Properties predicted by machine learning for materials that may not exist (not first-principles results)

compound & symmetry & system & method & remark & result \\
\hline
NbTi$_{4}$O$_{9}$ & #67 & - & ML-r²SCAN & - & elastic shear modulus 80 GPa \\
Mg$_{16}$Ca$_{7}$GeO$_{24}$ & #25 & - & ML-r²SCAN+U & - & incompressibility 140 GPa \\
Ti2VZn & P4/mmm & - & ML-r²SCAN & - & plasma energy ħω_p 2.37 eV \\
InIr$_{5}$Y$_{2}$B$_{2}$ & #1 & - & ML-r²SCAN & - & plasma energy ħω_p 1.98 eV \\
HfOs/ZnO (10$\bar{1}$0) Schottky contact & - & - & ML-r²SCAN & - & interfacial energy per unit area (γ$_{int}$) -1.11 J/m2 \\
non-crystalline W$_{0.52}$H$_{0.22}$Si$_{0.21}$N$_{0.05}$ (ρ = 2.358 g/cm³) & - & - & ML-r²SCAN+rVV10 & a learned potential made the glass & formation energy per atom (E$_{form}$) 0.29 eV atom⁻¹ \\
amorphous Ta0.8Sn0.2O1.6 on 4H-SiC & - & - & ML-r²SCAN with hybrid band edges & a learned potential made the glass; this method failed a lab check & conduction-band offset ΔE$_{c}$ (Ta$_{0.8}$Sn$_{0.2}$O$_{1.6}$ minus 4H-SiC) 0.12 eV \\
film of largely disordered NiPb on a-HfSiO$_{4}$ & - & - & ML-r²SCAN & a learned potential made the glass; this method failed a lab check & metal gate effective work function 4.29 eV \\
RuMgCa$_{3}$O$_{4}$ & #2 & - & ML-r²SCAN+rVV10 & - & incompressibility 129 GPa \\
Ba$_{2}$Ge$_{5}$N$_{8}$ & #31 & temperature: 300 & ML-r²SCAN & - & average lattice thermal conductivity κ$_{L}$ at 300 K without isotope scattering (Boltzmann transport equation, r2SCAN) 4.7 W/(m K) \\
Pnma CoB(001) on P21/c Ca3WO6(001) & - & - & ML-r²SCAN+rVV10 & this method failed a lab check & work of interfacial separation 1.91 J/m2 \\
CuGaCr4S8 & F-43m & - & ML-HSE & - & clamped-ion dielectric permittivity ε(∞) 8.2 \\